Estimates from a network trained on simulations for real and hypothetical materials.

F9 K3 Mn2 Zn1 (space group R-3m) by ML-r²SCAN+U (remark: without LO-TO splitting) => maximum zone-center phonon frequency (no LO-TO splitting) 503 cm-1